# Estimates from a network trained on simulations for materials that may not exist (not first-principles results)

Calculations on NiGeS₃ [Pmn2₁] (for T = 300 K) with ML-r²SCAN+rVV10 yield a specific-heat-weighted anharmonic phonon linewidth in percent of frequency of 0.87.
Calculations on Ba3GdBiO6 [R-3c] (at 300 K) with ML-r²SCAN yield a specific-heat-weighted anharmonic phonon linewidth in percent of frequency of 4.36.
Calculations on FeTh₂Te₅ [C2/c] (for T = 300 K) with ML-r²SCAN yield a specific-heat-weighted anharmonic phonon linewidth in percent of frequency of 2.67.
With ML-r²SCAN+rVV10, we obtain for Ca₂SiTe₂S₂ [P2₁/m] (for T = 300 K) a specific-heat-weighted anharmonic phonon linewidth in percent of frequency of 5.26.
With ML-r²SCAN, we obtain for MgTeO₄ [P2/c] (for T = 300 K) a specific-heat-weighted anharmonic phonon linewidth in percent of frequency of 1.11.
With ML-r²SCAN, we obtain for mercuric chromate (HgCrO₄) [I4₁/amd] (for T = 300 K) a specific-heat-weighted anharmonic phonon linewidth in percent of frequency of 7.34.
With ML-r²SCAN, we obtain for MgAsP [Pm] (for T = 300 K) a specific-heat-weighted anharmonic phonon linewidth in percent of frequency of 1.06.
Calculations on TaGa₂SbO₈ [Pc] (for T = 300 K) with ML-r²SCAN yield a specific-heat-weighted anharmonic phonon linewidth in percent of frequency of 1.64.
Calculations on P₂Rh₃Br₉O₃₁ [P6₃] (for T = 300 K) with ML-r²SCAN yield a specific-heat-weighted anharmonic phonon linewidth in percent of frequency of 3.23.
Calculations on InCrVF₆ [P312] (for T = 300 K) with ML-r²SCAN+U yield a specific-heat-weighted anharmonic phonon linewidth in percent of frequency of 4.27.
With ML-r²SCAN, we obtain for RuCu₂GeS₄ [C222₁] (for T = 300 K) a specific-heat-weighted anharmonic phonon linewidth in percent of frequency of 1.92.
Calculations on Sr₂MoO₅ [Pna2₁] (for T = 300 K) with ML-r²SCAN yield a specific-heat-weighted anharmonic phonon linewidth in percent of frequency of 3.37.
With ML-r²SCAN, we obtain for Ho2CuHf4O12 [P-1] (at 300 K) a specific-heat-weighted anharmonic phonon linewidth in percent of frequency of 2.49.
With ML-r²SCAN, we obtain for ZrZn5SeO6 [R-3m] (at 300 K) a specific-heat-weighted anharmonic phonon linewidth in percent of frequency of 2.97.
Calculations on Lu2NiO5 [P-1] (at 300 K) with ML-r²SCAN+U yield a specific-heat-weighted anharmonic phonon linewidth in percent of frequency of 1.96.
Calculations on ordered Zn₀.₅Hg₀.₅FeNO [Pca2₁] (for T = 300 K) with ML-r²SCAN yield a specific-heat-weighted anharmonic phonon linewidth in percent of frequency of 2.12.